A (10-14)-oriented surface of CoH3 (space group R-3c, rhombohedral) (from the bulk band edges) was studied in ML-r2SCAN+U, where its ionization potential equals 6.4 eV.
The (001) surface of NaSr2ReN4 (space group P21/m) (from the bulk band edges) was studied in ML-r2SCAN, where its ionization potential equals 3.1 eV.
Within ML-r2SCAN, a (10-12)-oriented surface of La7YAg8Se8O8 (space group P-3, trigonal) (from the bulk band edges) is found to have an ionization potential of 4.7 eV.
A (10-11)-oriented surface of BaSn7S8 (space group R3, rhombohedral) (from the bulk band edges) was studied in ML-HSE06, where its ionization potential equals 5.0 eV.
Within ML-HSE06, a (100)-oriented surface of GeBe2S3 (space group Fdd2, orthorhombic) (from the bulk band edges) is found to have an ionization potential of 6.0 eV.
Within ML-r2SCAN, a (100)-oriented surface of SrMo4O13 (space group Pa-3, cubic) (from the bulk band edges) is found to have an ionization potential of 9.0 eV.
Within ML-r2SCAN, a (01-13)-oriented surface of Li3Be2ZnAs3 (space group P3m1, trigonal) (from the bulk band edges) is found to have an ionization potential of 3.9 eV.
A (010)-oriented surface of NaPa3O8 (space group Ibam, orthorhombic) (from the bulk band edges) was studied in ML-HSE06, where its ionization potential equals 7.3 eV.
Within ML-r2SCAN, a (11-20)-oriented surface of LaYCuPO2 (space group P6_3mc, hexagonal) (from the bulk band edges) is found to have an ionization potential of 3.0 eV.
Within ML-HSE06, the (210) surface of Cs4NpO5 (space group I4) (from the bulk band edges) is found to have an ionization potential of 3.7 eV.
The (001) surface of InAlSe3 (space group Pnma) (from the bulk band edges) was studied in ML-r2SCAN+rVV10, where its ionization potential equals 6.2 eV.
A (021)-oriented surface of Cs2GeS3 (space group Cmce, orthorhombic) (from the bulk band edges) was studied in ML-r2SCAN+rVV10, where its ionization potential equals 4.6 eV.
A (11-1)-oriented surface of K4Fe2O5 (space group C2/c, monoclinic) (from the bulk band edges) was studied in ML-r2SCAN+U, where its ionization potential equals 3.4 eV.
Within ML-HSE06, the (101) surface of Tm4B6O15 (space group C2/c) (from the bulk band edges) (remark: 4f levels left out) is found to have an ionization potential of 8.1 eV.
The (001) surface of Ca2Al2SnO7 (space group P21) (from the bulk band edges) was studied in ML-HSE06, where its ionization potential equals 7.8 eV.
Within ML-r2SCAN, a (110)-oriented surface of Pb2OSe (space group Pmmn, orthorhombic) (from the bulk band edges) is found to have an ionization potential of 4.6 eV.
A (101)-oriented surface of AgPdAlO4 (space group Imma, orthorhombic) (from the bulk band edges) was studied in ML-r2SCAN, where its ionization potential equals 5.0 eV.
A (0001)-oriented surface of MnInAlF6 (space group P312, trigonal) (from the bulk band edges) was studied in ML-r2SCAN+U, where its ionization potential equals 5.9 eV.
The (110) surface of La3Si6N11 (space group P4bm) (from the bulk band edges) was studied in ML-r2SCAN, where its ionization potential equals 3.3 eV.
Within ML-HSE06, the (100) surface of NaMn4FeW2O12 (space group P1) (from the bulk band edges) is found to have an ionization potential of 5.3 eV.
A (101)-oriented surface of Na3ZrF7 (space group Cm, monoclinic) (from the bulk band edges) was studied in ML-HSE06, where its ionization potential equals 9.8 eV.
The (101) surface of AgNi2F6 (space group P42/mnm) (from the bulk band edges) was studied in ML-r2SCAN+U+rVV10, where its ionization potential equals 7.3 eV.
Within ML-HSE06, the (10-11) surface of BaZrO3 (space group P63/mmc) (from the bulk band edges) is found to have an ionization potential of 5.2 eV.
A (21-31)-oriented surface of Be3AlN3 (space group R-3, rhombohedral) (from the bulk band edges) was studied in ML-HSE06, where its ionization potential equals 5.6 eV.